Surrogate-model predictions

{"formula": "cubic diamond (carbon)", "case": "Si(C)–Ti(C) complex", "xc": "ML-estimated HSE", "E_bind (isolated defects minus complex) for neutral defects [eV]": -2.06}
{"formula": "diamond-cubic germanium", "case": "Vac(Ge)–Be(i) complex", "xc": "estimated HSE", "E_bind (isolated defects minus complex) for Vac(Ge)′′ + Be(i)•• -> (Vac(Ge)-Be(i))× [eV]": 2.32}
{"formula": "cubic zinc monosulfide", "case": "Ba(Zn)–W(Zn) complex", "xc": "ML-predicted HSE", "E_bind (isolated defects minus complex) for Ba(Zn)× + W(Zn)•• -> (Ba(Zn)-W(Zn))•• [eV]": 0.15}
{"formula": "2H-moly disulfide", "sg": "No. 194", "case": "Al(Mo)–Si(Mo) complex", "xc": "ML-predicted HSE", "E_bind (isolated defects minus complex) for Al(Mo)′′ + Si(Mo)′ -> (Al(Mo)-Si(Mo))′′′ [eV]": -0.08}
{"formula": "corundum (aluminum(III) oxide)", "case": "S(O)–O(i) complex", "xc": "ML-estimated HSE", "remark": "shallow levels aren't counted", "(+4/+3) CTL above the VBM [eV]": 0.74}
{"formula": "zinc-blende gallium(III) antimonide", "case": "Re interstitial migration, charge state +2", "xc": "surrogate HSE", "migration barrier [eV]": 1.04}
{"formula": "quartz-type germanium(IV) oxide", "case": "Vac(O)–Co(i) complex", "xc": "estimated HSE", "remark": "shallow levels aren't counted", "(+1/-1) CTL below the CBM [eV]": 0.54}
{"formula": "Cu2O", "sg": "Pn-3m", "case": "Sb on Cu's site next to interstitial Li", "xc": "estimated HSE", "E_bind (isolated defects minus complex) for Sb(Cu)× + Li(i)• -> (Sb(Cu)-Li(i))• [eV]": 0.28}
{"formula": "h-boron nitride", "case": "B(N)–Cl(N) complex", "xc": "ML-predicted HSE", "remark": "shallow levels aren't counted", "(0/-1) CTL below the CBM [eV]": 0.59}
{"formula": "magnesium monoxide (MgO)", "sg": "No. 225", "case": "Ca(Mg)–S(O) complex", "xc": "ML-estimated HSE", "E_bind (isolated defects minus complex) for EF at the CBM [eV]": -0.06}
{"formula": "monoclinic hafnium(IV) oxide", "case": "K(Hf)–Sc(Hf) complex", "xc": "estimated HSE", "remark": "shallow levels aren't counted", "(0/-1) CTL above the VBM [eV]": 1.17}
{"formula": "2H-WSe2", "sg": "P63/mmc", "case": "N on Se's site next to Sr on W's site", "xc": "ML-predicted HSE", "remark": "shallow levels aren't counted", "(-1/-2) CTL above the VBM [eV]": 0.9}